Within ML-r²SCAN shifted to the HSE06 gap, Zn2LiF5 (space group Cmcm) is found to have a V-number of 90.

LaLiRb2Br6 (space group Fm-3m) was studied in ML-r²SCAN+rVV10 shifted to the HSE06 gap, where its V-number equals 33.

Within ML-r²SCAN+U shifted to the HSE06 gap, NiHgAg2F6 (space group Fm-3m) is found to have a V-number of 26.

Within ML-r²SCAN+rVV10 shifted to the HSE06 gap, TcMgLaK2Cl9 (space group P-31c) is found to have a V-number of 32.